## tetragonal Cu3S4Sb (102) [I-42m, No. 121]
ML-RPBE results
DFT-RPBE HCOO adsorption energy: -0.28 eV

## orthorhombic F7InMgZr [Cmcm, No. 63]
ML-hybrid DFT (HSE06) results
high-frequency relative permittivity: 2.57